These notes report only estimates from a machine-learned model of what the named methods would give, not calculations or measurements. Some random noise has been added.

Applied to a film of Ru (0001) on Pd2Si (11-21) (Fe2P structure) with 7.5e14 O atoms per square centimetre at the interface (remark: this method has passed no lab check, and failed one on pairs that react), ML-predicted r²SCAN+rVV10 gives the interfacial work of separation as 2.02 J m⁻².
For the interfacial work of separation (both surfaces relaxed, impurity retained by the one that binds it more strongly) for the interface between Tl (0001) and Ti-terminated Ti2AlN (0001) (211 MAX structure) containing Mn at an areal density of 11.1 nm^-2 (remark: this method has passed no lab check, and failed one on pairs that react), the ML-predicted r²SCAN+rVV10 value is 2.31 J m⁻².
For the work of separation after relaxation of Au (111) on NbC (110) (rock salt structure) with 5.0e14 O atoms per square centimetre between them (remark: not checked against measurements), ML-predicted r²SCAN yields 0.43 J m⁻².
For the Ag (111)/B-terminated VB2 (0001) (aluminium diboride structure) boundary decorated with an amount of B equivalent to 0.86 ML (remark: not checked against measurements), the relaxed separation energy per unit area at the ML-predicted r²SCAN level of theory is 1.46 J m⁻².
Note that the ML-predicted r²SCAN+rVV10 relaxed work of separation (cost per unit area of detaching the film, with the impurity on the more favourable face) for Ag (001) deposited over Cr at 2/3 monolayer coverage on SnO2 (101) (rutile structure) (remark: this method failed a lab check: a work of adhesion's change between two substrates) is about 1.6 J m⁻².
For reference, the ML-predicted r²SCAN+rVV10 relaxed separation energy per unit area for a film of Na (110) on TaB (111) (CrB structure) with 3.3 atoms/nm² of O at the interface (remark: this method has passed no lab check, and failed one on pairs that react) is 1.46 J m⁻².
The relaxed separation work (lower of the values for leaving the impurity on the film or on the substrate) that ML-predicted r²SCAN+rVV10 assigns to Mo5Si3 (101) (W5Si3 structure) covered first with 13.5 atoms/nm² of C and then with NiAl (110) (remark: this method has passed no lab check, and failed one on pairs that react) is about 2.66 J m⁻².
The ML-predicted r²SCAN+rVV10 result for the separation energy per unit area (after relaxation, impurity kept on the side that minimizes the energy) of Ru (0001) on B-terminated VB2 (0001) (aluminium diboride structure) with Mg at an areal density of 9.3 nm^-2 trapped beneath the film (remark: this method has passed no lab check, and failed one on pairs that react) is 3.32 J m⁻².
